Learned estimates of DFT results for materials that may not exist (not first-principles results).

compound & functional & remark & elastic modulus (E) [GPa] \\
\hline
amorphous Ti68Mg32 oxide & ML-r²SCAN+rVV10 & a learned potential made the glass & 124 \\